Predictions of a model fitted to DFT for real and hypothetical materials (not simulated directly)

## RbFe₂Br₈ in C2/m, no. 12
ML-r2SCAN+U+rVV10 results
maximum local spin magnetic moment μ_spin within a sphere: 3.94 μB

## Ba₂FeZrO₆ in Fm-3m, no. 225
ML-r2SCAN+U results
maximum local spin magnetic moment μ_spin within a sphere: 3.65 μB